Crystal, Symmetry, Case, Theory, Remark, Transition level above valence band (0/-1) [eV]
TlPt2Se3, P-3m1, N on Se's site, ML-DFT-HSE06, further charges may be stable, 0.63
Rb2AgTaS4, "Fddd, orthorhombic", oxygen atom occupying a sulfur lattice site, ML-r2SCAN+rVV10 with HSE06 band edges, further charges may be stable, 3.56
GaAl2N3, "Cc, monoclinic", magnesium atom occupying a gallium lattice site, ML-DD-RSH-CAM, further charges may be stable, 1.22
Ag2CdGeTe2Se2, "C2, monoclinic", aluminum atom occupying a tellurium lattice site, ML-r2SCAN+rVV10 with HSE06 band edges, further charges may be stable, 0.52
Rb2LiInAs2, Cmce, Li vacancy, ML-DFT-HSE06, further charges may be stable, 0.10
indium arsenate, "I-4, tetragonal", oxygen vacancy, ML-DFT-HSE06, further charges may be stable, 4.52
silver gallium selenide, "I-42d, tetragonal", zinc atom occupying a gallium lattice site, ML-r2SCAN+rVV10 with HSE06 band edges, further charges may be stable, 0.04
MgTiN2, "Fd-3m, cubic", native nitrogen interstitial, ML-r2SCAN with HSE06 band edges, further charges may be stable, 0.92
ordered Sc0.125Al0.875N, "Cm, monoclinic", manganese atom occupying a scandium lattice site, ML-r2SCAN with HSE06 band edges, further charges may be stable, 2.95
Cu2ZnMoSe2S2, "C2, monoclinic", lithium atom occupying a zinc lattice site, ML-DFT-HSE06, further charges may be stable, 0.11
CsTlSnS3, "P-1, triclinic", zinc atom occupying a sulfur lattice site, ML-r2SCAN with HSE06 band edges, further charges may be stable, 2.08
OSe5, C2, I on Se's site, ML-r2SCAN+rVV10 with HSE06 band edges, further charges may be stable, 1.05
As2Te3, C2/m, Sn on As's site, ML-r2SCAN+rVV10 with HSE06 band edges, further charges may be stable, 0.37
LaZn3As3, "Pnma, orthorhombic", silicon atom occupying an arsenic lattice site, ML-DFT-HSE06, further charges may be stable, 0.00
Al5C3P, "P63mc, hexagonal", phosphorus antisite on the aluminum site, ML-r2SCAN with HSE06 band edges, further charges may be stable, 1.67
C10H14O, "Cmc21, orthorhombic", hydrogen vacancy, ML-DFT-HSE06, further charges may be stable, 4.21